Estimates, from a fitted model

For each compound: ML-estimated elastic constant C44 [GPa]; ML-estimated shear modulus [GPa]
Te0.25Pd0.75 | 30.1 24.6
NbFeMo (space group Im-3m) | 79 85
InAsO4 | 51 45.1
B0.95Sc0.05N | 80 113
Hf0.1Zr0.9C0.94 | 165 170
YV3O7 | 43.8 44.4
Ta0.3Mn2.7 | 115 85
Pb0.7Sb0.3 | 14.7 13.9
SrMnC2O3.96S2.04 | 18.6 19.1
NdPd4Zn | 54 47.6
PrGe2Os2 | 64 65
Ti2AuGa | 72 53
La2Mg7Ge5 | 49.0 45.1
Zn2Ge (space group Fm-3m) | 40.0 34.0
SBr6 | 5.3 4.63
K3Bi4Br3O15 | 18.5 16.1